These calculated values have been blurred a little, so none is exact

{"compound": "wurtzite AlN", "space_group": "P63mc", "system": "N vacancy immediately neighbouring the Si-on-Al substitution", "method": "approximate HSE06", "binding energy (positive if they attract) (Si_Al(+1) + v_N(-2) → Si_Al–v_N(-1)) [eV]": 1.55}
{"compound": "β-Si3N4", "system": "vacancy on the Si site next to an O interstitial", "method": "approximate HSE06", "remark": "v_Si–O_i(-2) can rearrange into a lower defect; v_Si–O_i can rearrange into a lower defect; v_Si can rearrange into a lower defect", "binding energy for v_Si(-2) + O_i(0) → v_Si–O_i(-2) [eV]": 1.55}
{"compound": "monoclinic HfO2", "system": "Lu substituting for Hf adjacent to the La-on-Hf substitution", "method": "approximate HSE06", "fixed-charge binding energy for La_Hf(-1) + Lu_Hf(-1) → La_Hf–Lu_Hf(-2) [eV]": -0.17}
{"compound": "tetragonal SrTiO3", "space_group": "I4/mcm", "system": "Al_Ti-F_O pair", "method": "approximate HSE06", "remark": "sensitive to the host's soft mode; the perfect host can distort, which the reference lacks", "binding energy (positive if they attract) (between neutral defects) [eV]": 3.51}
{"compound": "rhombohedral LaAlO3", "system": "Ca on La's site next to Mg on Al's site", "method": "approximate HSE06", "binding energy at E_F = the conduction band's bottom [eV]": -0.31}
{"compound": "α-Al2O3", "system": "Ge_Al-La_Al pair", "method": "approximate HSE06", "defect-pair binding energy for Ge_Al(+1) + La_Al(+2) → Ge_Al–La_Al(+3) [eV]": -0.67}
{"compound": "monoclinic ZrO2", "space_group": "P21/c", "system": "Ge on Zr's site next to Nb on Zr's site", "method": "approximate HSE06", "energy released by the reaction Ge_Zr(+1) + Nb_Zr(+1) → Ge_Zr–Nb_Zr(+2) [eV]": 0.52}
{"compound": "C", "space_group": "Fd-3m", "system": "V_C defect and the Sn-on-C substitution side by side", "method": "approximate HSE06", "binding energy of the neutral pair [eV]": 9.61}
{"compound": "hexagonal La2O3", "space_group": "P-3m1", "system": "H at an interstitial site as a nearest neighbour of a single Hf atom replacing La", "method": "approximate HSE06", "remark": "a level of Hf_La(0) may be missing", "binding energy of the neutral pair [eV]": 3.2}
{"compound": "diamond cubic Si", "system": "Al on Si's site next to Al on Si's site", "method": "approximate HSE06", "energy lowering upon pairing, Al_Si(-1) + Al_Si(-1) → Al_Si–Al_Si(-2) [eV]": -0.82}
{"compound": "α-quartz SiO2", "system": "Mg on Si's site next to P on Si's site", "method": "approximate HSE06", "remark": "the host may rearrange around Mg_Si–P_Si(-3); Mg_Si–P_Si(-3) may not be converged", "pair binding energy (Mg_Si(-2) + P_Si(-1) → Mg_Si–P_Si(-3)) [eV]": -0.37}
{"compound": "4H-SiC", "system": "Ga_Si-V_Si pair", "method": "approximate HSE06", "remark": "Ga_Si–v_Si(-4) may not be converged; Ga_Si–v_Si can rearrange into a lower defect; v_Si can rearrange into a lower defect", "binding energy (positive if they attract) (Ga_Si(-1) + v_Si(-3) → Ga_Si–v_Si(-4)) [eV]": -0.91}
{"compound": "zinc-blende GaP", "system": "complex of a silicon atom occupying a gallium site and a V_Ga vacancy", "method": "approximate HSE06", "remark": "Si_Ga–v_Ga can rearrange into a lower defect; v_Ga can rearrange into a lower defect", "E_B (neutral) [eV]": 1.74}
{"compound": "zinc-blende AlAs", "system": "nearest-neighbour pair of Be on the Al sublattice and substitutional C on the As site", "method": "approximate HSE06", "binding energy (positive if they attract) (Be_Al(-1) + C_As(-1) + h⁺ → Be_Al–C_As(-1)) [eV]": -0.45}
{"compound": "β-Ga2O3", "space_group": "C2/m", "system": "nearest-neighbour pair of the C_O substitutional defect and one C atom in place of a host O atom", "method": "approximate HSE06", "neutral-state association energy [eV]": 2.54}
{"compound": "cubic BAs", "space_group": "F-43m", "system": "nearest-neighbor pair of an As atom occupying a B site and As at a B site", "method": "approximate HSE06", "neutral-state association energy [eV]": 1.22}
{"compound": "SiGe, ordered as zinc blende (the real alloy is random)", "system": "nearest-neighbor pair of an extra, interstitial H atom and a Sn_Ge substitution", "method": "approximate HSE06", "remark": "Sn_Ge(0) can rearrange into a lower defect", "binding energy of the pair in charge state -1 [eV]": 0.19}
{"compound": "orthorhombic Si2N2O", "system": "vacancy left by a missing Si atom in the first coordination shell of F substituting for O", "method": "approximate HSE06", "remark": "v_Si(-3) may not be converged; v_Si can rearrange into a lower defect", "fixed-charge binding energy (q = -2) [eV]": 4.61}
{"compound": "rutile SnO2", "space_group": "P42/mnm", "system": "Al on Sn's site next to N on O's site", "method": "approximate HSE06", "energy released by the reaction Al_Sn(-1) + N_O(0) → Al_Sn–N_O(-1) [eV]": 0.13}
{"compound": "zinc-blende InP", "space_group": "F-43m", "system": "complex of sulfur on the phosphorus site and interstitial hydrogen", "method": "approximate HSE06", "binding energy (positive if they attract) (Fermi level at the valence band's top) [eV]": -0.23}
{"compound": "2H-MoS2", "space_group": "P63/mmc", "system": "substitutional Nb on the Mo site next to one H atom in an interstitial position", "method": "approximate HSE06", "binding energy (positive if they attract) (between neutral defects) [eV]": 1.33}
{"compound": "rutile TiO2", "space_group": "P42/mnm", "system": "nearest-neighbor pair of the Ti vacancy and a F_O substitution", "method": "approximate HSE06", "remark": "sensitive to the host's soft mode; the host may rearrange around F_O–v_Ti(0); F_O–v_Ti can rearrange into a lower defect; the host may rearrange around v_Ti(0)", "E_B (neutral) [eV]": 2.09}
{"compound": "wurtzite GaN", "system": "first-neighbour pair formed by Al occupying one Ga site and the Li interstitial", "method": "approximate HSE06", "pair binding energy (Al_Ga(0) + Li_i(+1) → Al_Ga–Li_i(+1)) [eV]": 0.23}
{"compound": "BN", "space_group": "F-43m", "system": "O substituting for N immediately neighbouring the C_B substitutional defect", "method": "approximate HSE06", "complex binding energy with E_F at mid-gap [eV]": -0.2}